Machine-learning estimates, not calculations

InGaZnO4 in P2/m, La on Ga's site next to Re on Ga's site, an ordered alloy / surrogate DFT-HSE06 / binding energy (positive if they attract) (La_Ga(0) + Re_Ga(+2) → La_Ga–Re_Ga(+2)) 0.21 eV
zinc blende ZnTe, defect pair of the C interstitial and the vanadium interstitial / estimated DFT-HSE06 / binding energy (positive if they attract) (C_i(0) + vanadium_i(+2) → C_i–vanadium_i(+2)) 0.75 eV
wurtzite gallium nitride in P63mc, #186, Cl_N-S_N / ML-predicted DFT-HSE06 / binding energy (positive if they attract) (Cl_N(+2) + S_N(+1) → Cl_N–S_N(+3)) -0.86 eV
2H-molybdenum disulfide in P63/mmc, #194, H_i-Li_i / ML-DFT-HSE06 / binding energy (positive if they attract) (between neutral defects) 1.17 eV
monoclinic hafnium oxide, W_Hf-Cu_i / ML-predicted DFT-HSE06 / binding energy (positive if they attract) (W_Hf(+1) + Cu_i(+1) → W_Hf–Cu_i(+2)) 0.16 eV
magnesium oxide in Fm-3m, #225, Y_Mg-Fe_i / estimated DFT-HSE06 / binding energy (positive if they attract) (Y_Mg(+1) + Fe_i(+3) → Y_Mg–Fe_i(+4)) -1.51 eV
zinc blende silicon carbide, S_C-Ni_i / ML-DFT-HSE06 / binding energy (positive if they attract) (S_C(+2) + Ni_i(0) + e⁻ → S_C–Ni_i(+1)) 0.11 eV
CaF2 in Fm-3m, Li on Ca's site next to a vacancy of Ca / ML-estimated DFT-HSE06 / binding energy (positive if they attract) (Li_Ca(-1) + v_Ca(-2) → Li_Ca–v_Ca(-3)) -0.6 eV
A-type lanthanum oxide, Ca_La-Cl_i / ML-DFT-HSE06 / binding energy (positive if they attract) (Ca_La(-1) + Cl_i(0) → Ca_La–Cl_i(-1)) 0.38 eV
C in Fd-3m, N on C's site next to Si on C's site / estimated DFT-HSE06 / binding energy (positive if they attract) (between neutral defects) 1 eV
anatase (titanium dioxide), W_Ti-V_O / ML-DFT-HSE06 / binding energy (positive if they attract) (Fermi level at mid-gap) -0.29 eV
corundum (alumina), C_Al-Mo_Al / ML-predicted DFT-HSE06 / binding energy (positive if they attract) (C_Al(+1) + Mo_Al(+2) → C_Al–Mo_Al(+3)) 0.38 eV